Formula, Method, Remark, Work of separation [J/m²]
Pnnm PtGe2(110) on Fm-3m HoS(100), ML-r2SCAN+rVV10, this method failed a lab check, 1.57
R-3m Ba2PCl(10-14) covered by P21/m Ta2Se3(10-1), ML-r2SCAN+rVV10, this method failed a lab check, 0.62
Pmc21 AlInN2(100) [wurtzite (11-20)] covered by P63/mmc Ti2GaN(0001), ML-r2SCAN+rVV10, this method failed a lab check, 3.99
P21/c As2Se3(010) covered by F-43m NiMnSb(110), ML-r2SCAN+rVV10, this method failed a lab check, 1.04